| Crystal | Space group | Theory | Remark | Result |
|---|---|---|---|---|
| CsSc3Te4 | Fmmm, orthorhombic | ML-DFT (r2SCAN) | - | Drude plasma frequency 2.38 eV |
| two-layer La2OAs2 | - | ML-r2SCAN+rVV10 | this method failed a lab check | reversible work of separation per unit interface area 0.340 J/m2 |
| MgWO4(−111)/RuAl(110) interface | - | ML-r2SCAN+rVV10 with HSE06 band edges | - | Schottky barrier height for electrons 0.91 eV |
| interface between Sr and Ga2AsP(110) | - | ML-r2SCAN with HSE06 band edges | this method failed a lab check | Schottky barrier height for electrons 1.01 eV |
| amorphous Ge15Si13Te72 | - | ML-r2SCAN+rVV10 | a learned potential made the glass | Young's modulus 18.8 GPa |
| melt-quenched amorphous Y0.52Si0.38Ti0.1O1.223N0.345 | - | ML-DFT (r2SCAN) | a learned potential made the glass | estimated band gap (tail states included) 2.77 eV |
| C10H11BrO3 | Cc, monoclinic | ML-r2SCAN and r2SCAN+rVV10 | - | static dielectric constant κ 3.84 |
| Ru4MgAl4Ge | P4mm, tetragonal | ML-DFT (r2SCAN) | - | bulk modulus B 170 GPa |